Tl/ZnTe(001) metal-semiconductor junction by ML-r²SCAN => interface energy 0.17 J/m²
ZrCu₅/AlAs(110) metal-semiconductor junction by ML-r²SCAN => interface energy 0.77 J/m²
CaSi/CdZnTe₂(110) metal-semiconductor junction by ML-r²SCAN => interface energy -0.85 J/m²
Ti₃AlC₂/O-terminated diamond(111) metal-semiconductor junction by ML-r²SCAN => interface energy -7.04 J/m²
ZrZn/Ge(100) metal-semiconductor junction by ML-r²SCAN => interface energy -0.10 J/m²
RhSn/AlGaAs₂(110) metal-semiconductor junction by ML-r²SCAN => interface energy 0.84 J/m²
RhGa/CdZnTe₂(110) metal-semiconductor junction by ML-r²SCAN => interface energy 0.99 J/m²
TiRh₃/c-BN(001) metal-semiconductor junction by ML-r²SCAN => interface energy 3.57 J/m²
YGa₆/Si(100) metal-semiconductor junction, with Ge segregation by ML-r²SCAN => interface energy 0.50 J/m²
Ti3Pt on α-Ga2O3(11-20) by ML-r²SCAN => interface energy -4.46 J/m²
NbIr₃/O-terminated diamond(110) metal-semiconductor junction by ML-r²SCAN => interface energy 1.35 J/m²
Hf₂Ga₃/SiGe(110) metal-semiconductor junction by ML-r²SCAN => interface energy 0.81 J/m²
ScGa₂/GaN(0001) metal-semiconductor junction by ML-r²SCAN => interface energy 0.54 J/m²
MgCu₂/β-Ga₂O₃(100) metal-semiconductor junction by ML-r²SCAN => interface energy -2.10 J/m²
Er5Ga3 on SiGe(001) by ML-r²SCAN => interface energy -0.65 J/m²
GdSi₂/Ga₂AsP(001) metal-semiconductor junction by ML-r²SCAN => interface energy -0.40 J/m²
LaOs₂/AlGaN₂(0001̄) metal-semiconductor junction by ML-r²SCAN => interface energy 0.38 J/m²
VSn2 on SiGe(110) by ML-r²SCAN => interface energy 0.87 J/m²
PdSn₄/GaSb(100) metal-semiconductor junction by ML-r²SCAN => interface energy 0.45 J/m²
NbPd₃/InAs(100) metal-semiconductor junction by ML-r²SCAN => interface energy 0.54 J/m²
PdGa₅/GaSb(110) metal-semiconductor junction by ML-r²SCAN => interface energy 0.47 J/m²
HfMo2 on GaAs(001) by ML-r²SCAN => interface energy 0.41 J/m²
NbH₂/AlN(0001) metal-semiconductor junction by ML-r²SCAN => interface energy 1.34 J/m²
Rh₂P/Ge(111) metal-semiconductor junction by ML-r²SCAN => interface energy 0.65 J/m²
RuAl/InGaAs₂(110) metal-semiconductor junction by ML-r²SCAN => interface energy 1.00 J/m²
Fe₃Pt/InGaP₂(110) metal-semiconductor junction by ML-r²SCAN => interface energy 1.50 J/m²
Ir/3C-SiC(100) metal-semiconductor junction by ML-r²SCAN => interface energy 1.08 J/m²
NiP on AlGaAs2(110) by ML-r²SCAN => interface energy 1.13 J/m²
Zr₃In/Si(110) metal-semiconductor junction by ML-r²SCAN => interface energy -0.44 J/m²
Os on F-terminated diamond(001) by ML-r²SCAN => interface energy -0.46 J/m²
ZrGa on InGaAs2(001) by ML-r²SCAN => interface energy -0.07 J/m²
TiH₂/GaAs(100) metal-semiconductor junction by ML-r²SCAN => interface energy 0.91 J/m²